Machine-learning estimates, not calculations

[ML-HSE06] α-Al2O3, 1NN complex of an empty O lattice site with substitutional B on the Al site: binding energy of the pair in charge state -4 = 1.09 eV
[ML-predicted HSE06] CuAu-I ordered InGaAs2 [P-4m2], vacancy on the As sublattice directly beside Y substituting for Ga, an ordered alloy: E_B (neutral) = 0.48 eV